# Learned estimates of DFT results for possibly hypothetical materials (not calculations)

With ML-r2SCAN+rVV10, we obtain for 1L-TiS$_{3}$ on a Pt (111) electrode a work of separation without relaxation of 1.56 J m⁻². With ML-HSE06, we obtain for Y$_{2}$CuS$_{4}$ (Fd$\bar{3}$m) an estimated electronic band gap of 0.00 eV. Calculations on the neutral Zn vacancy in Zn$_{2}$Ti (I4/mmm) (Zn-rich limit) with ML-r2SCAN yield a defect formation energy of 1.34 eV. Calculations on the InP/ZnSTe (Te content 75%) heterojunction, (110) orientation, at the in-plane lattice constant of CdTe with ML-HSE06 + spin-orbit coupling (remark: this method failed a lab check) yield a hole barrier from InP into ZnS$_{0.25}$Te$_{0.75}$ of -0.06 eV. Calculations on PbY/a-HfO$_{2}$ with ML-r2SCAN (remark: a learned potential made the glass; this method failed a lab check) yield an EWF of 3.31 eV. With ML-r2SCAN+rVV10, we obtain for the URb$_{3}$O$_{3}$ (100) surface (P2$_{1}$3) (from the bulk band edges) an ionization potential (IP) of 1.75 eV. With ML-r2SCAN, we obtain for MgAl2H7N5 (P21/c) (remark: without LO-TO splitting) a highest-frequency Γ mode without LO–TO splitting of 3570 cm-1. With ML-r2SCAN, we obtain for an amorphous SiO$_{2}$/HfO$_{2}$ gate stack with 75% Ga–25% Pr oxide dipole layer (remark: a learned potential made the glass; this method failed a lab check; the HfO2 is largely crystalline) a ΔV$_{T}$ of -0.135 V. Calculations on amorphous Fe41Al35B18Si6 with ML-r2SCAN (remark: a learned potential made the glass; the modulus is about 15% above a fully relaxed glass's) yield a modulus of elasticity of 158 GPa. With ML-HSE06, we obtain for Sn-site Cr in Sn$_{7}$Zr$_{3}$O$_{20}$ (Cmmm) (remark: further charges may be stable) a (0/-) level relative to the valence band maximum of 1.58 eV. With ML-r2SCAN+rVV10, we obtain for SnMn$_{2}$LiTe$_{4}$ (Fd$\bar{3}$m) a ħω_p of 1.45 eV. Calculations on the HgNpO$_{8}$Te$_{2}$ (112) surface (C2/m) (from the bulk band edges) with ML-HSE06 yield an ionization potential (IP) of 7.42 eV.